Cs$_8$Au$_4$HCl$_3$(0001) (R$\bar{3}$m, #166) by ML-r²SCAN+rVV10 -> ionization potential (IP) 3.89 eV
FrPa$_3$Se$_2$N$_4$(0001) (P$\bar{3}$m1, #164) by ML-r²SCAN+rVV10 -> ionization potential (IP) 1.74 eV
AlTiTaN$_4$ (aluminum titanium tantalum nitride) (P2$_1$/c, #14), (10$\bar{1}$) facet by ML-r2SCAN meta-GGA -> ionization potential (IP) 5.11 eV
Sr$_3$VSb$_3$ (strontium vanadium antimonide) (P2$_1$/c, #14), (10$\bar{2}$) facet by ML-r²SCAN+rVV10 -> ionization potential (IP) 3.18 eV
BeNiGa$_4$O$_8$ (beryllium nickel gallium oxide) (Cmc2$_1$, #36), (100) facet by ML-r²SCAN+U -> ionization potential (IP) 6.63 eV
ThTe2I2 (C2/m), (001) surface by ML-r²SCAN+rVV10 -> ionization potential (IP) 5.68 eV
RbGe$_3$NbO$_9$(10$\bar{1}$2) (P$\bar{6}$c2, #188) by ML-r2SCAN meta-GGA -> ionization potential (IP) 6.18 eV
Li$_2$La$_6$Ge$_2$S$_7$O$_7$(111) (Cm, #8) by ML-r²SCAN+rVV10 -> ionization potential (IP) 5.28 eV
Sr$_3$Sn$_2$O$_7$ (strontium tin oxide) (I4/mmm, #139), (001) facet by ML-r2SCAN meta-GGA -> ionization potential (IP) 4.51 eV
MgSiAs2 (I-42d), (110) surface by ML-r²SCAN+rVV10 -> ionization potential (IP) 5.52 eV
CaCuO2 (R-3m), (01-12) surface by ML-r²SCAN+rVV10 -> ionization potential (IP) 4.31 eV
intermetallic Fr$_2$ZnPb(100) (Cmcm, #63) by ML-r²SCAN+rVV10 -> ionization potential (IP) 1.66 eV
barium metasilicate(001) (Cmcm, #63) by ML-r2SCAN meta-GGA -> ionization potential (IP) 5.15 eV
Rb2Ta3NbO11 (C2/c), (11-1) surface by ML-r2SCAN meta-GGA -> ionization potential (IP) 6.04 eV
Ra$_5$Al$_6$O$_{14}$ (radium aluminum oxide) (Cmc2$_1$, #36), (110) facet by ML-r2SCAN meta-GGA -> ionization potential (IP) 4.05 eV
C$_{15}$H$_{15}$N$_5$O$_3$Zn(011) (P$\bar{1}$, #2) by ML-r2SCAN meta-GGA -> ionization potential (IP) 5.81 eV
GeMo$_2$O$_8$(011) (P2/c, #13) by ML-r2SCAN meta-GGA -> ionization potential (IP) 8.93 eV
CsLaZnS3 (Cmcm), (331) surface by ML-r2SCAN meta-GGA -> ionization potential (IP) 4.90 eV
Rb$_2$Mn$_3$S$_4$ (rubidium manganese sulfide) (Ibam, #72), (001) facet by ML-r2SCAN meta-GGA -> ionization potential (IP) 2.19 eV
H$_{14}$C$_{12}$ClO$_4$(110) (C2, #5) by ML-r²SCAN+rVV10 -> ionization potential (IP) 5.71 eV
BeZnS2 (I-42d), (102) surface by ML-r2SCAN meta-GGA -> ionization potential (IP) 6.56 eV
CsNbN$_2$ (cesium niobium nitride) (Fd$\bar{3}$m, #227), (111) facet by ML-r2SCAN meta-GGA -> ionization potential (IP) 2.56 eV
K$_2$MgNp$_3$O$_{12}$ (potassium magnesium neptunium oxide) (C2/m, #12), (001) facet by ML-r2SCAN meta-GGA -> ionization potential (IP) 5.23 eV
dipotassium molybdate(001) (Pnma, #62) by ML-r²SCAN+rVV10 -> ionization potential (IP) 6.02 eV
Na$_7$Pr$_{14}$MoRu$_7$O$_{43}$(10$\bar{3}$) (P$\bar{1}$, #2) by ML-r2SCAN meta-GGA (remark: 4f levels left out) -> ionization potential (IP) 4.22 eV
K$_2$NaAg$_3$(CN)$_6$(2$\bar{1}$$\bar{1}$2) (P$\bar{3}$1m, #162) by ML-r2SCAN meta-GGA -> ionization potential (IP) 6.14 eV
gallium telluride(21$\bar{3}$0) (P6$_3$/mmc, #194) by ML-r²SCAN+rVV10 -> ionization potential (IP) 5.08 eV
lithium dimolybdate(010) (Cmce, #64) by ML-r2SCAN meta-GGA -> ionization potential (IP) 8.21 eV
Ca$_3$BSb$_3$(11$\bar{2}$0) (P6$_3$/m, #176) by ML-r2SCAN meta-GGA -> ionization potential (IP) 3.88 eV
La$_8$Y$_7$VO$_{24}$ (lanthanum yttrium vanadium oxide) (P$\bar{1}$, #2), (021) facet by ML-r2SCAN meta-GGA -> ionization potential (IP) 3.28 eV
triazidoheptazine(0001) (P6$_3$/m, #176) by ML-r²SCAN+rVV10 -> ionization potential (IP) 6.48 eV
Ga$_2$VSe$_4$ (gallium vanadium selenide) (P$\bar{3}$m1, #164), (0001) facet by ML-r²SCAN+rVV10 -> ionization potential (IP) 4.40 eV